Estimates from a network trained on simulations for known or invented materials (not first-principles results):

tetragonal ordered BaAu2Sn0.5Ge1.5 (P-4m2) by ML-r²SCAN -> characteristic Debye temperature Θ 194 K
tetragonal SrY2S4 (strontium yttrium sulfide) (I-42d) by ML-r²SCAN+rVV10 shifted to the HSE06 gap -> long-wavelength refractive index 2.51
trigonal AgMnRhF6 (silver manganese rhodium fluoride) (P312), T = 300 K by ML-r²SCAN+U -> median mean free path of heat carriers 6.6 nm
monoclinic C6H8KN5O2 (C2/c) by ML-r²SCAN+rVV10 shifted to the HSE06 gap -> ideal solar conversion efficiency of a 0.5 micron thick PV cell without phonon-assisted absorption 0.0 %
Na2PtBr3Cl (Amm2) by ML-r²SCAN+rVV10 -> cohesive energy with SOC 3.05 eV/atom
Eu2Cr4O15 (P-1) by ML-r²SCAN shifted to the HSE06 gap -> ideal solar conversion efficiency of a 0.5 micron thick PV cell without phonon-assisted absorption 5.1 %
orthorhombic La3Ir2Cu intermetallic (Pnma) by ML-r²SCAN -> electron spin polarisation at ε_F 4 %
monoclinic Zn7Pd2Pt4Au4 intermetallic (C2/m) by ML-r²SCAN -> single-crystal elastic constant C66 66.8 GPa
cubic AlP(110)/monoclinic ZnAs2(100) by ML-r²SCAN+rVV10 -> shortest film–substrate distance 2.36 angstrom
monoclinic Sr2TbSbO6 (P21/c), (010) slab by ML-r²SCAN (remark: 4f levels left out) -> predicted surface band gap 2.69 eV
KGaS2 (Fdd2) by ML-r²SCAN+rVV10 -> E_coh per atom 3.72 eV/atom
trigonal La2PtIn3 intermetallic (P3m1) by ML-r²SCAN -> absorptive part ε_2 of the interband dielectric function averaged from 800 to 2500 nm 30.9
orthorhombic Ba4GaON3 (Pbca) by ML-r²SCAN shifted to the HSE06 gap -> absorption coefficient at 589 nm from direct transitions 0.0 per μm
monoclinic Ca4Hf2Mg9Au3 intermetallic (Pm) by ML-r²SCAN -> Im ε_inter at ħω = 2 eV 15.6
MgCdTeS (R3m), Ni on Cd's site by ML-r²SCAN+rVV10 with HSE06 band edges (remark: further charges may be stable) -> (0/-) level's depth below the conduction band minimum 0.64 eV
Al2Fe3Co2Pd (Aea2) by ML-r²SCAN -> magnitude of the spin polarization at the Fermi level 35.9 %